Approximate values from a learned model for materials that may not exist

| Compound | Symmetry | Functional | Bulk modulus B_0 [GPa] |
|---|---|---|---|
| monoclinic MnGa2Si | P21/c | ML-DFT (r2SCAN) | 101 |
| orthorhombic YMg3Ni | Cmcm | ML-r2SCAN+rVV10 | 54 |
| triclinic C24H16Cd2Br14O6 | P-1 | ML-r2SCAN+rVV10 | 13 |
| triclinic Hf2ZnPtO7 | P1 | ML-DFT (r2SCAN) | 193 |
| orthorhombic Li3SbS4 (lithium tetrathioantimonate) | Pmn21 | ML-DFT (r2SCAN) | 30 |
| rhombohedral Ti6O7 | R-3 | ML-DFT (r2SCAN) | 202 |
| tetragonal LaCuZnGa2 | I-4m2 | ML-DFT (r2SCAN) | 87 |
| monoclinic Ti4RhCo | C2/m | ML-DFT (r2SCAN) | 157 |
| Nb2Cr2O11 | P21212 | ML-DFT (r2SCAN) | 40 |
| tetragonal LaYCo4P4 | P4/mmm | ML-DFT (r2SCAN) | 132 |
| trigonal Ba2Ni3Ge2PdAu2 | P321 | ML-DFT (r2SCAN) | 81 |
| tetragonal Zr2Fe2Co2GaAl | P-4m2 | ML-DFT (r2SCAN) | 131 |
| monoclinic Cu4MoO5 | C2/m | ML-DFT (r2SCAN) | 72 |
| monoclinic CsInH5As3O12 | Cc | ML-DFT (r2SCAN) | 35 |
| monoclinic Mg4Ta7Mo5O24 | Pm | ML-DFT (r2SCAN) | 173 |
| monoclinic RbTaOI4 | C2 | ML-DFT (r2SCAN) | 13 |
| tetragonal Mo5SnB2 | I4/mcm | ML-DFT (r2SCAN) | 250 |
| rhombohedral Ni2YCu2Ga7 | R-3m | ML-DFT (r2SCAN) | 112 |
| cubic AlGaCu7Ni14Pt | F-43m | ML-DFT (r2SCAN) | 199 |
| orthorhombic SrCoGe | Pna21 | ML-DFT (r2SCAN) | 48 |
| monoclinic CdAl2SiP4 | Pc | ML-DFT (r2SCAN) | 86 |
| monoclinic GdScAl3Cd2GeS8 | C2/m | ML-DFT (r2SCAN) | 59 |
| trigonal Y3Ti6Ir3Pd2 | P-3m1 | ML-DFT (r2SCAN) | 131 |
| hexagonal ZnTa4S8 | P63/mmc | ML-DFT-PBEsol | 78 |
| monoclinic K8Al12Sn3TeSe27 | C2 | ML-DFT (r2SCAN) | 22 |
| monoclinic Tl2U3S8 | C2/m | ML-r2SCAN+rVV10 | 29 |
| orthorhombic HfNi5B2 | Immm | ML-DFT (r2SCAN) | 235 |
| orthorhombic BaSr2Ga2Sn2 | Immm | ML-DFT (r2SCAN) | 38 |
| orthorhombic Cu2Sn | Pbca | ML-DFT (r2SCAN) | 107 |
| hexagonal Ca4CoNb3 | P6/mmm | ML-DFT (r2SCAN) | 40 |
| Sr10AlTi8TaSi10O50 | P-1 | ML-DFT (r2SCAN) | 127 |
| Ni2TiIn | Fm-3m | ML-DFT (LDA) | 183 |